crystal  symmetry  case  theory  activation barrier for hopping [eV]
Na3Si5  Cmcm, No. 63  Si hopping between interstitial positions, path: the easiest  ML-r²SCAN on a learned potential's paths  0.60
VGe2  P6222  Ge migration by the vacancy mechanism, path: the easiest  ML-r²SCAN on a learned potential's paths  0.31
Ga3RhCa3  Cmcm, No. 63  Ga hopping between interstitial positions, path: the easiest  ML-r²SCAN on a learned potential's paths  0.51
La2Zn3Ga3Ni2  P63/mcm  La migration by the interstitial mechanism, path: the easiest  ML-r²SCAN on a learned potential's paths  0.75
SRO  R-3m, No. 166  migration of the O vacancy, path: the easiest  ML-r²SCAN on a learned potential's paths  1.61
TiRa2O4  P4_122, No. 91  migration of the Ra vacancy, ion charge: 2, path: the easiest  ML-r²SCAN on a learned potential's paths  1.30
Cr3N4  P-6m2, No. 187  migration of the N vacancy, path: the easiest  ML-r²SCAN on a learned potential's paths  2.15
boron nitride  P6_3mc, No. 186  B hopping between interstitial positions, ion charge: 3, path: the easiest  ML-r²SCAN on a learned potential's paths  0.93
Zr3Y4O12  P-1, No. 2  migration of the O vacancy, ion charge: -2, path: the easiest  ML-r²SCAN on a learned potential's paths  0.84
Mg3La4Ba3Sb8  P2_1/m, No. 11  migration of the La vacancy, ion charge: 2, path: the easiest  ML-r²SCAN on a learned potential's paths  1.80
zinc blende magnesium telluride  -  migration of the Mg vacancy, ion charge: 2, path: the easiest  ML-r²SCAN+rVV10 on a learned potential's paths  0.73
K6O(SO4)2  Fm-3m  S migration by the interstitial mechanism, charge: 2, path: the easiest  ML-HSE06 on a learned potential's paths  1.03
tantalum diphosphide  P4_32_12, No. 96  migration of the Ta vacancy, ion charge: 2, path: the easiest  ML-HSE06 on a learned potential's paths  3.23
AlB8  P-1, No. 2  migration of the Al vacancy, path: the easiest  ML-r²SCAN on a learned potential's paths  1.06
Ra4BaO5  I4/m  Ba migration by the vacancy mechanism, charge: 2, path: the easiest  ML-r²SCAN on a learned potential's paths  1.65
warwickite-type MgGaO4B  -  migration of the B vacancy, ion charge: 3, path: the easiest  ML-r²SCAN on a learned potential's paths  1.86